Approximate values from a learned model (not first-principles results):

crystal  symmetry  theory  cohesive energy (E_coh) [eV per atom]
intermetallic U2Rh2In  Pmmm  ML-r²SCAN  5.40